These calculated values have been blurred a little, so none is exact.

If you need the lowest calculated energy vs. the NN pair (charge 0, separation 3.23 Å) for the O–Be complex (O_{N}–Be_{Ga}) in gallium nitride, approximate r²SCAN gives about 0.3 eV.
Approximate r²SCAN | the Ga–Ag complex (Ga_{Zn}–Ag_{Zn}) in zinc oxide | lowest calculated energy vs. the NN pair (charge 0, separation 4.56 Å) | 0.12 eV
The approximate r²SCAN lowest calculated energy vs. the NN pair (charge -2, separation 5.37 Å) for the Mg–Mg complex (Mg_{Al}–Mg_{Al}) in rhombohedral perovskite lanthanum aluminate is -0.34 eV.
In approximate r²SCAN, the lowest calculated energy vs. the NN pair (charge -1, separation 4.56 Å) associated with the Mg–Ag complex (Mg_{Zn}–Ag_{Zn}) in zinc oxide is 0.03 eV.
Applied to F on O's site next to Zr on In's site in bixbyite In2O3 (Ia-3), approximate r²SCAN gives the lowest calculated energy vs. the NN pair (charge +2, separation 4.31 Å) as about -0.1 eV.
This section concerns the Ge–F complex (Ge_{In}–F_{O}) in bixbyite indium oxide (Ia-3, no. 206), whose lowest calculated energy vs. the NN pair (charge +2, separation 4.98 Å) in approximate r²SCAN is 0.33 eV.
The lowest calculated energy vs. the NN pair (charge +1, separation 4.56 Å) that approximate r²SCAN assigns to the Mg–Ga complex (Mg_{Zn}–Ga_{Zn}) in zinc oxide is about 0.0 eV.
For reference, the approximate r²SCAN lowest calculated energy vs. the NN pair (charge +1, separation 4.41 Å) for the Si–As complex (Si_{Ge}–As_{Ge}) in rutile germanium dioxide is -0.31 eV.
For the Sc–Ga complex (Sc_{Zr}–Ga_{Zr}) in monoclinic zirconia (P2₁/c, no. 14), the lowest calculated energy vs. the NN pair (charge -2, separation 4.56 Å) at the approximate r²SCAN level of theory is -0.10 eV.
Density functional theory with approximate r²SCAN puts the lowest calculated energy vs. the NN pair (charge -3, separation 4.17 Å) for the C–Al complex (C_{O}–Al_{Hf}) in HZO (Pc, no. 7, atomically ordered alloy) at 0.1 eV.
